Machine-learning estimates, not calculations

| compound | symmetry | case | functional | remark | result |
|---|---|---|---|---|---|
| monoclinic HfO2 | P21/c | C on O's site next to interstitial vanadium (V, which isn't a vacancy) | estimated DFT-HSE06 | shallow levels aren't counted | E(6+/5+) - E_VBM 1.94 eV |
| AlN | P63mc | interstitial Pd diffusion, wurtzite, charge +2 | ML-r2SCAN | - | diffusion barrier 1.51 eV |
| α-BeO | - | C at a site normally held by O next to a single C atom replacing O | ML-estimated HSE06 | - | binding energy (positive if they attract) (C_O(+1) + C_O(+1) → C_O–C_O(+2)) 4.18 eV |
| cassiterite (SnO2) | - | silicon in place of one tin atom next to tellurium at an oxygen site | estimated HSE06 | - | association energy for Si_Sn(0) + Te_O(0) → Si_Sn–Te_O(0) 0.84 eV |
| HfZrO4 | Pc | Ag_Zr-In_Hf complex, an ordered alloy | estimated HSE06 | - | binding energy (positive if they attract) (Ag_Zr(-2) + In_Hf(-1) → Ag_Zr–In_Hf(-3)) -0.09 eV |
| zinc-blende InP | - | nearest-neighbour pair of Te on the P sublattice and the As-on-In substitution | ML-HSE06 | - | association energy for As_In(+2) + Te_P(+1) → As_In–Te_P(+3) -0.77 eV |
| hexagonal La2O3 | P-3m1 | Ge-on-La substitution paired with the Ti-on-La substitution at nearest-neighbour distance | surrogate HSE06 | - | charge-conserving binding energy for Ge_La(-3) + Ti_La(-1) → Ge_La–Ti_La(-4) 0.27 eV |
| baddeleyite (zirconia) | - | complex of the O self-interstitial and an interstitial vanadium atom | surrogate HSE | - | binding energy (positive if they attract) (O_i(-2) + vanadium_i(+1) → O_i–vanadium_i(-1)) 0.8 eV |
| 4H-SiC | - | complex of Au on the C site and Ti in place of one Si atom | ML-predicted HSE06 | shallow levels aren't counted | +2/+1 level relative to the VBM 0.12 eV |
| 2H-MoS2 | P63/mmc | nearest-neighbour pair of a single F atom replacing S and substitutional Re on the Mo site | ML-estimated HSE06 | - | binding energy (attraction positive) for F_S(0) + Re_Mo(0) → F_S–Re_Mo(0) 0.39 eV |
| ZnTe | - | Sn interstitial, q = +2, zinc-blende | ML-predicted r2SCAN | - | hopping barrier for long-range diffusion 1.05 eV |
| alpha-GaN | - | Si on Ga's site next to a vacancy of Ga | ML-HSE06 | shallow levels aren't counted | transition level above valence band (-1/-2) 1.88 eV |
| θ-Al2O3 | - | Na-on-Al substitution and Na on the Al sublattice side by side | ML-estimated HSE06 | shallow levels aren't counted | transition level above valence band (-2/-3) 2.41 eV |
| c-Si | - | complex of palladium replacing a silicon atom and a Zn_Si substitution | surrogate HSE06 | - | complex binding energy with E_F at mid-gap 1.72 eV |
| Cu2O | Pn-3m | migration of interstitial Mn, cuprite, charge +4 | estimated HSE06 | - | rate-limiting migration barrier 0.9 eV |
| crystalline InGaZnO4, with Ga and Zn ordered in rows | - | Sn_Zn substitution beside hafnium replacing an indium atom | ML-predicted HSE06 | - | binding energy of the complex formed via Hf_In(+1) + Sn_Zn(+2) → Hf_In–Sn_Zn(+3) -0.42 eV |
| wurtzite ZnO | - | nearest-neighbour configuration of Nb on the Zn sublattice and one C atom in place of a host Zn atom | ML-HSE06 | shallow levels aren't counted | transition level above valence band (+5/+4) 1.03 eV |
| bixbyite Sc2O3 | - | one Al atom in place of a host Sc atom paired with Re occupying one Sc site at nearest-neighbour distance | ML-HSE06 | shallow levels aren't counted | +2/+1 ionization level above the VBM 3.2 eV |
| rock-salt MgO | - | one Ga atom in place of a host Mg atom and the Fe_Mg substitutional defect side by side | estimated HSE06 | - | fixed-charge binding energy for Fe_Mg(0) + Ga_Mg(+1) → Fe_Mg–Ga_Mg(+1) 0.09 eV |
| α-quartz SiO2 | P3221 | complex of substitutional Sc on the Si sublattice and an extra, interstitial H atom | ML-HSE06 | - | pair binding energy (Sc_Si(-1) + H_i(-1) → Sc_Si–H_i(-2)) -0.54 eV |
| GaAs | - | Al(i), q = -1, zinc-blende | ML-predicted HSE06 | - | kinetic barrier to long-range diffusion 1.13 eV |
| rhombohedral LiTaO3 | - | +1 state of B_int | estimated r2SCAN | - | energy barrier for diffusion (excluding formation) 1.2 eV |
| α-SnO | P4/nmm | K on the Sn sublattice in the first coordination shell of Zn at a site normally held by Sn | ML-estimated HSE06 | - | binding energy (attraction positive) for K_Sn(-1) + Zn_Sn(0) → K_Sn–Zn_Sn(-1) 0.25 eV |
| 2H-WS2 | P63/mmc | complex of As in place of one W atom and C on the S site | surrogate HSE06 | - | binding energy for E_F pinned at the conduction band's bottom -0.62 eV |
| hafnon, HfSiO4 | - | K at an interstitial site and a vacancy left by a missing Si atom on neighbouring sites | surrogate HSE06 | shallow levels aren't counted | depth of the +1/0 level below the CBM 5.6 eV |
| bixbyite In2O3 | - | Mo on In's site next to S on O's site | ML-HSE06 | - | binding energy (attraction positive) for Mo_In(+3) + S_O(0) → Mo_In–S_O(+3) 0.06 eV |
| fluorite-type CoSi2 | - | Sc_Co–V_Co complex | estimated r2SCAN | - | energy barrier for diffusion (excluding formation) 2.73 eV |
| rutile TiO2 | - | extra C atom between lattice sites immediately neighbouring a single Mg atom replacing Ti | ML-predicted HSE06 | shallow levels aren't counted | 0/-1 ionization level above the VBM 2.43 eV |
| zinc-blende GaSb | - | nearest-neighbor pair of an Y_Ga substitution and a Ga_Sb substitution | surrogate HSE06 | shallow levels aren't counted | (0/-1) level measured from the valence band maximum 0.2 eV |
| germanium | - | vacant Ge site and an interstitial Mn atom side by side | ML-estimated HSE06 | - | binding energy (positive if they attract) (Fermi level at the valence band's top) 2.01 eV |
| sphalerite-type CdTe | - | 1NN complex of a single Si atom replacing Cd with the F_Te substitutional defect | ML-HSE06 | - | charge-neutral pair binding energy 1.14 eV |
| diamond | - | one H atom in an interstitial position paired with the Co interstitial at nearest-neighbour distance | ML-predicted HSE06 | - | binding energy for Co_i(+1) + H_i(-1) → Co_i–H_i(0) 2.73 eV |